Output of a DFT surrogate for real and hypothetical materials (not calculations):

Zn2TiO4 (No. 122)
functional: ML-r²SCAN+rVV10
conduction-band effective mass: 0.56 m_0

SrAmMnO4 (No. 107)
functional: ML-hybrid DFT (HSE06)
estimated band gap E_g: 0.03 eV

crystalline HfYN2 on amorphous ZrO2 with 2 O/nm² between them
functional: ML-DFT (r2SCAN)
remark: a learned potential made the glass
unrelaxed work of separation: 4.37 J m⁻²

YMg3Ga2 (Immm), (011) surface
functional: ML-DFT (r2SCAN)
E_surf: 1.00 J m⁻²

amorphous Ta-Pb-O-N (cation ratio Ta:Pb = 52:48, N/(N+O) = 0.5)
functional: ML-r²SCAN with HSE06's shift
remark: a learned potential made the glass; this method failed a lab check
estimated optical band gap E_g from the Tauc plot: 2.81 eV

Li2SrO2 (No. 62)
functional: ML-hybrid DFT (HSE06)
estimated band gap E_g: 5.60 eV

junction between InAs1−xPx (x = 0.375) and HgxZn1−xSe (x = 0.3125) on InP(001)
functional: ML-HSE06+SOC
remark: this method failed a lab check
valence-band edge of InAs0.625P0.375 above that of Hg0.3125Zn0.6875Se: 0.47 eV

MgTaNi4 (No. 107)
functional: ML-r²SCAN+rVV10
estimated band gap E_g: 0.00 eV

SrGa2Ge2O8 (P21/c), Ce on Ga's site
functional: ML-hybrid DFT (HSE06)
remark: further charges may be stable
(+1/0) CTL above the VBM: 3.70 eV

La(001) on TaC(110) (rock salt structure)
functional: ML-r²SCAN+rVV10
remark: this method failed a lab check
work of separation W_sep: 3.81 J m⁻²

Mn3ZnSn (10-1) (No. 11)
functional: ML-DFT-PBEsol
work function Φ: 4.38 eV

YFeO3 (No. 161)
functional: ML-HSE06, on the structure from r²SCAN+U
ε_inf: 4.76

crystalline NbWC2 on a-ZrO2, with 7 interfacial O atoms per nm²
functional: ML-DFT (r2SCAN)
remark: a learned potential made the glass; this method failed a lab check
EWF: 4.29 eV

amorphous GeMgBaOx (Ge:Mg:Ba = 58:38:4)
functional: ML-DFT (r2SCAN)
remark: a learned potential made the glass
static dielectric constant: 9.1

TlSeBr (No. 160)
functional: ML-G0W0 with spin-orbit coupling
estimated band gap E_g: 1.90 eV

amorphous zirconium tellurium titanium oxide (Zr0.58Te0.29Ti0.13O2)
functional: ML-DFT (r2SCAN)
remark: a learned potential made the glass
static dielectric constant: 20.7